Machine-learning estimates, not calculations

| formula | theory | remark | work of separation [J/m2] |
|---|---|---|---|
| hexagonal Zn (10-10) on hexagonal YB2 (10-11) | ML-estimated r²SCAN+rVV10 | - | 2.22 |
| Cmcm TiSi2(001) on Pnma Ni2Si(101) | ML-estimated r²SCAN+rVV10 | - | 3.49 |
| rhombohedral PtCoO2 (01-12) on cubic CaF2 (111) | ML-estimated r²SCAN+rVV10 | this method failed a lab check: work of separation | 0.69 |
| orthorhombic Cu3Al (100) on tetragonal ZnCN2 (110) | ML-estimated r²SCAN+rVV10 | this method failed a lab check: work of separation | 0.77 |
| Cmcm TaB(001) on P63/mmc BaAgSb(0001) | ML-estimated r²SCAN+rVV10 | this method failed a lab check: work of separation | 0.89 |
| orthorhombic CdP2 (110) on monoclinic HfZrO4 (102) [ferroelectric hafnia (210)] | ML-estimated r²SCAN+rVV10 | - | 1.14 |
| orthorhombic PtGe (001) on cubic LiGa (111) | ML-estimated r²SCAN+rVV10 | - | 1.66 |
| rhombohedral PdCoO2 (01-12) on orthorhombic KCuO2 (110) | ML-estimated r²SCAN+rVV10 | this method failed a lab check: work of separation | 0.52 |
| tetragonal RuO2 (110) on tetragonal PdS (101) | ML-estimated r²SCAN+rVV10 | this method failed a lab check: work of separation | 1.44 |
| trigonal Sc2C (01-11) on cubic AuZn (100) | ML-estimated r²SCAN+rVV10 | - | 2.68 |
| monoclinic CoGe (110) on cubic Fe3Al (100) | ML-estimated r²SCAN+rVV10 | - | 3.98 |
| Fddd TiSi2(010) on P63/mmc GaS(0001) | ML-estimated r²SCAN+rVV10 | this method failed a lab check: work of separation | 0.34 |
| rhombohedral RbDyS2 (0001) on monoclinic As2Te3 (100) | ML-estimated r²SCAN+rVV10 | - | 0.31 |
| hexagonal NiSb (10-11) on trigonal SrMg2As2 (0001) | ML-estimated r²SCAN+rVV10 | this method failed a lab check: work of separation | 1.37 |
| R-3m Pt2Te3(0001) on R-3m RbTmS2(0001) | ML-estimated r²SCAN+rVV10 | this method failed a lab check: work of separation | 0.29 |
| hexagonal Hf5Ge3 (10-10) on orthorhombic Sr2Ta2O7 (010) | ML-estimated r²SCAN+rVV10 | this method failed a lab check: work of separation | 2.09 |
| cubic Cr3Si (100) on cubic AlSb (100) | ML-estimated r²SCAN+rVV10 | this method failed a lab check: work of separation | 2.82 |
| cubic LaPb3 (100) on cubic BAs (100) | ML-estimated r²SCAN+rVV10 | this method failed a lab check: work of separation | 1.91 |
| orthorhombic ScSi (010) on hexagonal Ti2GaN (10-10) | ML-estimated r²SCAN+rVV10 | - | 1.34 |
| cubic ErSb (100) on cubic Mo3Al2C (100) | ML-estimated r²SCAN+rVV10 | - | 2.28 |
| Fm-3m Ir(100) on Pm-3m TiRu(100) | ML-estimated r²SCAN+rVV10 | - | 6.57 |
| rhombohedral PdCoO2 (01-15) on trigonal BaMg2Bi2 (0001) | ML-estimated r²SCAN+rVV10 | this method failed a lab check: work of separation | 2.18 |
| cubic AlP (110) on cubic GaSb (110) | ML-estimated r²SCAN+rVV10 | - | 0.74 |
| Au (111)/TiO2 (001) (anatase structure) interface | ML-estimated r²SCAN+rVV10 | this method failed a lab check: a work of adhesion's change between two substrates | 0.64 |
| Pt3Sn (111)/Li2SiO3 (100) (lithium metasilicate structure) interface | ML-estimated r²SCAN+rVV10 | this method failed a lab check: a work of adhesion's change between two substrates | 0.58 |
| Zr (0001)/VN (001) (rock salt structure) interface | ML-estimated r²SCAN+rVV10 | this method has passed no lab check, and failed one on pairs that react | 3.56 |
| cubic LaTe (100) on tetragonal Zr9S2 (001) | ML-estimated r²SCAN+rVV10 | - | 1.58 |
| cubic MgAl2O4 (100) on rhombohedral Ba3V2O8 (01-15) | ML-estimated r²SCAN+rVV10 | - | 1.6 |
| cubic La (110) on cubic ErSb (100) | ML-estimated r²SCAN+rVV10 | - | 1.59 |
| cubic ScSb (100) on tetragonal Pt3Ge (211) | ML-estimated r²SCAN+rVV10 | - | 2.17 |
| cubic SrPd2 (110) on hexagonal WC (10-11) | ML-estimated r²SCAN+rVV10 | - | 3.39 |
| Pm-3m HoTl(110) on Pm-3m NdHg(110) | ML-estimated r²SCAN+rVV10 | - | 2.13 |